Machine-learning estimates, not calculations

crystal, theory, remark, ideal work of separation [J/m2]
KMgF3 (100) covered by Ta2B (101), ML-estimated r2SCAN+rVV10, this method failed a lab check: work of separation, 1.03
t-ZrO2 (001) covered by Ni3Ge (111), ML-estimated r2SCAN+rVV10, this method failed a lab check: work of separation, 1.14
ZnP2 (001) covered by Ni2Ge (001), ML-estimated r2SCAN+rVV10, this method failed a lab check: work of separation, 2.16
Mg3NF3 (100) covered by RuAl (100), ML-estimated r2SCAN+rVV10, this method failed a lab check: work of separation, 2.77
V3Sb (111) covered by Ni3N (0001), ML-estimated r2SCAN+rVV10, -, 4.48
CuRhO2 (10-14) covered by ZrRu (100), ML-estimated r2SCAN+rVV10, this method failed a lab check: work of separation, 4.47
Au (111)–rock salt-structured TiC (110) interface, ML-estimated r2SCAN+rVV10, "this method has passed no lab check, and failed one on pairs that react", 2.88
Hf3Te2 (001) covered by tetragonal YSi2 (001), ML-estimated r2SCAN+rVV10, -, 0.46